Calculated results with some random noise added

Crystal	Symmetry	System	Method	Remark	Result
4H-SiC	-	B on the Si site paired with a C_i interstitial	approximate HSE06	-	location of ε(+1/0) above the valence band edge 1.84 eV
monoclinic HfO2	-	Si_Hf substitution paired with substitutional Zr on the Hf sublattice	approximate HSE06	-	Fermi-level-dependent binding energy at mid-gap -0.04 eV
wurtzite GaN	-	As on the N site paired with C substituting for N	approximate HSE06	-	ε(+1/0) − E_V 0.89 eV
c-In2O3	-	one O atom in an interstitial position and Hf substituting for In side by side	approximate HSE06	-	binding energy for E_F pinned at mid-gap 1.06 eV
monoclinic ZrO2	P21/c	strontium replacing a zirconium atom beside a niobium atom occupying a zirconium site	approximate HSE06	-	binding energy for Nb_Zr(-1) + Sr_Zr(-2) → Nb_Zr–Sr_Zr(-3) -0.59 eV
wurtzite AlN	-	one O atom in place of a host N atom as a nearest neighbour of an interstitial H atom	approximate HSE06	-	complex binding energy, O_N(+1) + H_i(+1) → O_N–H_i(+2) -0.54 eV
hexagonal La2O3	-	nearest-neighbor pair of a missing oxygen atom and nitrogen at an oxygen site	approximate HSE06	a level of N_O–v_O may be missing	+1/0 level relative to the VBM 3.99 eV